Estimates, from a fitted model

# ML-estimated E_g [electron-volts]; ML-estimated Debye characteristic temperature [K]
K$_{4}$Mg(SiSe$_{3}$)$_{2}$: 2.96 196
Fe$_{2}$Bi$_{3}$Se$_{7}$I: 0.54 157
Sr0.3Ca0.7Ce2S4: 2.08 295
Cd3AsSe4Br: 2.18 171
Zn$_{2}$Mo$_{0.5}$Te$_{0.5}$SeO$_{7}$: 3.92 305
GaSb$_{0.35}$P$_{0.65}$: 1.63 362
CrAg(TeS$_{3}$)$_{2}$: 1.11 208
K$_{6}$Zr$_{3}$I$_{19}$Cl$_{3}$: 2.00 113
NaGd$_{0.2}$Nd$_{0.8}$P$_{4}$O$_{12}$ (space group P2$_{1}$/c, monoclinic): 7.33 445
Li$_{0.9}$Ga$_{0.04}$Ni$_{0.1}$Ge$_{1.96}$N$_{3}$: 3.41 614
Cs$_{3}$Al$_{0.4}$In$_{0.6}$P$_{2}$: 1.35 135
TaLiS$_{3}$: 1.15 280
AsS$_{2}$Sn$_{4}$: 0.69 214
In$_{1.8}$Bi$_{0.2}$O$_{3}$: 3.44 397
BBiFe2O6: 2.14 398
RbGa$_{3}$S$_{5}$: 3.55 239
CaPd(ClO$_{3}$)$_{4}$ (space group P1, triclinic): 2.73 237
Cu$_{2}$Sn$_{0.35}$Si$_{0.65}$S$_{3}$: 1.75 321
HfSiTe$_{4}$: 0.79 176
Cu$_{2}$TaInO$_{6}$: 2.41 403
LiTlSe2: 1.41 175
K$_{2}$Sn$_{3}$(BiS$_{5}$)$_{2}$: 1.64 210
Rb2Zn0.95Cu0.05Ge3S8: 2.81 222
Ba$_{2}$Sr$_{2}$P$_{2}$Se: 1.40 223
Ga$_{4.386}$Cu$_{1.001}$S$_{0.05}$Se$_{8.563}$ (space group P-42m, tetragonal): 1.61 246
Sb$_{4}$(OS)$_{3}$ (space group Pnma, orthorhombic): 2.23 234
Sm3Fe5O12: 1.91 500
Au3Co(CN)6: 3.37 187
CuTe$_{3}$Sr$_{2}$O$_{12}$: 2.73 374
CsYbHgS$_{3}$: 2.46 166
CaScSiP$_{3}$: 1.28 424
AlN$_{5}$O$_{14}$: 4.50 295